Machine-learning estimates for known or invented materials:

At the ML-r2SCAN+rVV10 level, O10H10HgI2N4 [P-1, no. 2] shows an electron effective mass of 1.83 m0.
At the ML-r2SCAN level, Pt2Sn3 on top of InGaP2(001) shows a specific interfacial energy of 0.76 J/m^2.
According to ML-HSE06, the (001) facet of CaSe3 [P-421m, no. 113] (from the bulk band edges) has an ionisation energy of 6.49 eV.
At the ML model of a dielectric-dependent hybrid with spin–orbit coupling level, a LaAl0.75Sc0.25O3/PbTiO3 heterostructure, (001) orientation, at the in-plane lattice constant of AgNbO3 (remark: this method failed a lab check) shows a band offset VBM(LaAl0.75Sc0.25O3) − VBM(PbTiO3) of -1.13 eV.
At the ML-r2SCAN, quasi-harmonic to first order level, ZnSiP2 [I-42d] shows an α_V/3 at 300 K (r2SCAN) of 5.3 ×10⁻⁶ K⁻¹.
According to ML-HSE06, ZnMnO3 [Cmcm, no. 63] has an estimated VBM–CBM gap of 2.55 eV.
According to ML-r2SCAN, Ca2CuGa3 [Cm, no. 8] has a plasma energy of 4.08 eV.
At the ML-r2SCAN level, Rh2Pt5La [Cmmm, no. 65] shows an estimated VBM–CBM gap of 0.00 eV.